Surrogate-model predictions

crystal	space group	case	theory	remark	result
monoclinic ZrO2	P21/c	vacancy of Zr next to interstitial Cu	ML-predicted DFT-HSE06	shallow levels aren't counted	E(−1/−2) - E_VBM 1.8 eV
2H-tungsten disulfide	-	oxygen-on-sulfur substitution next to a zinc-on-tungsten substitution	surrogate DFT-HSE06	shallow levels aren't counted	E(−1/−2) - E_VBM 0.69 eV
rhombohedral lanthanum aluminate	R3̄c	phosphorus-on-aluminum substitution next to a lanthanum vacancy	surrogate DFT-HSE06	shallow levels aren't counted	E(−1/−3) - E_VBM 4.81 eV
gallium nitride	-	cadmium-on-gallium substitution next to oxygen at an interstitial site	surrogate DFT-HSE06	shallow levels aren't counted	E(+1/0) - E_VBM 0.36 eV